Q: What does ML-HSE06 + SOC give for the junction between Si₁₋ₓGeₓ (x = 0.71875) and Si₁₋ₓGeₓ (x = 0.84375) grown on Ge(110) (remark: this method failed a lab check)?
A: The electron barrier from the first layer into the second is 0.02 eV.

Q: What does ML-HSE06 + SOC give for the junction between Si₁₋ₓGeₓ (x = 0.65625) and In₀.₈₁₂₅Ga₀.₁₈₇₅As₀.₆₈₇₅P₀.₃₁₂₅ grown on Si₀.₅₆₂₅Ge₀.₄₃₇₅(001) (remark: this method failed a lab check)?
A: The electron barrier from the first layer into the second is -0.34 eV.